A fitted model's guesses for possibly hypothetical materials (not calculations):

We ran ML-r2SCAN on the (010) surface plane of rubidium sodium titanium oxide (RbNaTiO3) (space group Cmcm, orthorhombic) and found that its valence band maximum below the vacuum level is 3.64 eV.
When Rb3PtO5 (space group P-3c1) is calculated with ML-r2SCAN, the static ε_r is 9.8.
When MnFe3ScIn3O12 (space group Pmma, orthorhombic) (for T = 300 K) is calculated with ML-r2SCAN+U, the κ_L (isotopically pure) is 6.4 W/(m K).
We ran ML-r2SCAN+rVV10 on a Ga(010)/wolframite-type MgWO4(010) stack (remark: this method failed a lab check) and found that its reversible work per unit area to separate the interface into two free surfaces is 0.47 J/m².
When InScN2 (space group P3m1) is calculated with ML-r2SCAN, the isotope-pure κ_ph at room temperature, averaged over directions (BTE, r2SCAN) is 25.6 W/(m K).
When the Pt_Al + Al_Pt antisite pair in Sc-Al-Pt compound ScAl3Pt12 (space group Pmc21, orthorhombic) (charge: 0) is calculated with ML-r2SCAN, the antisite pair formation energy (nearby sites) is 1.16 eV.
When the trititanium aluminide(100) surface (space group Fm-3m, cubic) is calculated with ML-r2SCAN, the γ_surf is 1.95 J/m².
We ran ML-r2SCAN on Hf3Co3SnSb2 (space group Imm2) and found that its incompressibility is 144 GPa.
We ran ML-r2SCAN+U on Li11La2Ti6Ni2O24 (space group Pnma, orthorhombic) and found that its incompressibility is 126 GPa.
When a hexagonal Dy(0001) contact on low-BaSi2O5(100) is calculated with ML-r2SCAN+rVV10 with HSE06 band edges (remark: this method failed a lab check; 4f levels left out), the n-type barrier height is 0.75 eV.
We ran an ML model of a learned potential on amorphous Si93Ti7 oxynitride with 20% N and found that its ρ is 2.45 g/cm3.
When radium strontium yttrium oxide (RaSrY4O8) (space group Pmc21, orthorhombic) is calculated with ML-r2SCAN, the ε_inf is 3.95.
When K diffusion via vacancies in ordered CsK0.5Na0.5Te (space group P4/mmm, tetragonal) (ion charge: 1, path: the easiest) is calculated with ML-r2SCAN+rVV10 on a learned potential's paths, the migration energy barrier is 0.55 eV.
We ran ML-r2SCAN, quasi-harmonic to first order on LiZr4N5 (space group I4/m) and found that its r²SCAN orientation-averaged coefficient of linear thermal expansion at room temperature is 7.9 ppm/K.
We ran ML-r2SCAN with HSE06 band edges on Er on 3C-SiC(001) (remark: this method failed a lab check; 4f levels left out) and found that its n-type barrier height is 0.41 eV.
We ran ML-r2SCAN on amorphous Pb46Zr35Ti19 oxide (remark: a learned potential made the glass) and found that its DC dielectric constant is 22.9.